ML estimates for possibly hypothetical materials (not simulated directly)

amorphous Fe72B21Ta7 by ML-r2SCAN meta-GGA (remark: a learned potential made the glass) -> mean coordination number 12
a-SiC0.245N0.642 (ρ = 2.272 g/cm³) by ML-r²SCAN+rVV10 (remark: a learned potential made the glass; the potential biases the coordination) -> mean coordination number 4
amorphous Ni4Zr alloy by ML-r2SCAN meta-GGA (remark: a learned potential made the glass) -> mean coordination number 12
amorphous B51N49 at 2.151 g/cm³ by ML-r²SCAN+rVV10 (remark: a learned potential made the glass; the potential biases the coordination) -> mean coordination number 3